Surrogate-model predictions

We ran surrogate HSE06 on N on O's site next to a vacancy of O in monoclinic HfO2 (P21/c) (remark: shallow levels aren't counted) and found that its charge-state transition level (1+/0) under the CBM is 1.65 eV.